Surrogate-model predictions

P63/mcm Sc5Ge3(0001)/Fm-3m PtSn2(111); estimated r2SCAN+rVV10; work of separation: 2.43 J m-2
Cc Ga2Se3(010) on Ama2 Sr2GeSe4(100); estimated r2SCAN+rVV10; work of separation: 0.9 J m-2
Fm-3m Co2MnSi(111)/Pnnm osmium diphosphide (010); estimated r2SCAN+rVV10 (remark: this method failed a lab check: work of separation); work of separation: 3.43 J m-2
R-3m PtCoO2(01-12)/P-6m2 LiPd(10-10); estimated r2SCAN+rVV10; work of separation: 2.6 J m-2
Pnma IrGe(001) on Pm-3n Nb3Au(100); estimated r2SCAN+rVV10; work of separation: 3.96 J m-2
I41/amd hafnium silicate (101)/I-42d silver gallium sulfide (110); estimated r2SCAN+rVV10; work of separation: 0.88 J m-2
Pm-3m HoTl(110)/I41/amd hafnium silicate (101); estimated r2SCAN+rVV10 (remark: this method failed a lab check: work of separation); work of separation: 2.06 J m-2
P63/mcm Ti5Si3(0001) on Fm-3m PbS(111); estimated r2SCAN+rVV10 (remark: this method failed a lab check: work of separation); work of separation: 2.4 J m-2